Estimates for ideal, clean interfaces

Q: What does surrogate r2SCAN+rVV10 give for Os(0001) on Si-ended Mo3Si(110) (A15 structure) (remark: this method has passed no lab check, and failed one on pairs that react)?
A: The ideal work of separation is 5.07 J/m2.

Task: estimate the surrogate r2SCAN+rVV10 result for delafossite PtCoO2(01-12) grown on cubic CaTe(100) (remark: this method failed a lab check: work of separation).
Answer: ideal work of separation 1.09 J/m2

Task: estimate the surrogate r2SCAN+rVV10 result for I41/amd Zr9S2(001) on I4/mcm Mo5Si3(100).
Answer: ideal work of separation 4.1 J/m2

Q: What does surrogate r2SCAN+rVV10 give for orthorhombic CrB(010) grown on monoclinic MgGeO3(110) (remark: this method failed a lab check: work of separation)?
A: The ideal work of separation is 1.53 J/m2.

Q: What does surrogate r2SCAN+rVV10 give for orthorhombic Ir3Si4(100) grown on trigonal TiS2(0001) (remark: this method failed a lab check: work of separation)?
A: The ideal work of separation is 1.24 J/m2.

Q: What does surrogate r2SCAN+rVV10 give for CoSi2(110) (fluorite type) with a Rh(111) overlayer (remark: this method has passed no lab check, and failed one on pairs that react)?
A: The ideal work of separation is 4.64 J/m2.

Task: estimate the surrogate r2SCAN+rVV10 result for Pm-3m ScRh3(110) on Pm-3m KMgF3(100) (remark: this method failed a lab check: work of separation).
Answer: ideal work of separation 0.95 J/m2

Task: estimate the surrogate r2SCAN+rVV10 result for orthorhombic SrSn(010) grown on tetragonal Zr2Ni(101).
Answer: ideal work of separation 1.34 J/m2

Task: estimate the surrogate r2SCAN+rVV10 result for rhombohedral Y2C(0001) grown on tetragonal CrO2(110).
Answer: ideal work of separation 4.68 J/m2

Task: estimate the surrogate r2SCAN+rVV10 result for tetragonal YB4(110) grown on bcc V(100).
Answer: ideal work of separation 4.5 J/m2

Task: estimate the surrogate r2SCAN+rVV10 result for cubic NiAl(111) grown on cubic GaAs(111)B (remark: this method failed a lab check: work of separation).
Answer: ideal work of separation 2.61 J/m2

Q: What does surrogate r2SCAN+rVV10 give for Pm-3m SrHg(111) on P-3m1 Ba5Ta4O15(0001) (remark: this method failed a lab check: work of separation)?
A: The ideal work of separation is 1.47 J/m2.

Q: What does surrogate r2SCAN+rVV10 give for C2/m Al2O3(100) on I-42d MgGeP2(001)?
A: The ideal work of separation is 0.49 J/m2.

Q: What does surrogate r2SCAN+rVV10 give for tetragonal Ir3Si(001) grown on orthorhombic HfSi(110)?
A: The ideal work of separation is 4.92 J/m2.

Task: estimate the surrogate r2SCAN+rVV10 result for tetragonal Ba2TiSi2O8(110) grown on orthorhombic AlInN2(100) [wurtzite (11-20)].
Answer: ideal work of separation 1.74 J/m2

Q: What does surrogate r2SCAN+rVV10 give for rhombohedral B13C2(0001) grown on hexagonal Sr(0001)?
A: The ideal work of separation is 2.43 J/m2.